# Learned estimates of DFT results for known or invented materials

At the ML-r2SCAN and HSE06 level, Li4Mn2Si2Sn2Se9 (space group P-1) shows an ε(0) of 18.
According to ML-r2SCAN meta-GGA, Cs₃Zn₂F₇ (space group No. 139) has an ε(0) of 8.
According to ML-r2SCAN meta-GGA, K2NaNi3H9 (space group P21/c) has an ε(0) of 9.
According to ML-r2SCAN and HSE06, ZnAl₂P₂S (space group No. 29) has an ε(0) of 9.
According to ML-r2SCAN+U and HSE06, Cr₂Mo₄O₉ (space group No. 60) has an ε(0) of 13.
According to ML-r2SCANh, Cd₂SnGeP₄ (space group No. 82) has an ε(0) of 12.
According to ML-r2SCAN+U and HSE06, Ba₄SrMn₂MoO₁₂ (space group No. 160) has an ε(0) of 26.
According to ML-r2SCAN meta-GGA, CsTe₂S₄ (space group No. 1) has an ε(0) of 12.